{"compound": "Li2Ti4O9", "space_group": "C2/m", "system": "Al on Ti's site", "method": "ML-r²SCAN with HSE06 band edges", "remark": "further charges may be stable", "transition level above valence band (0/-1) [eV]": 1.3}
{"compound": "Nb3SeI6Br", "space_group": "P3m1", "method": "ML-r²SCAN+rVV10", "estimated band gap [eV]": 0.8}
{"compound": "MnZn6Al", "space_group": "P4/mmm", "method": "ML-DFT (r2SCAN)", "energy of formation [eV per atom]": 0.0}
{"compound": "Mg3Be electrode on a-ZrO2", "method": "ML-DFT (r2SCAN)", "remark": "a learned potential made the glass; this method failed a lab check", "effective work function [eV]": 3.6}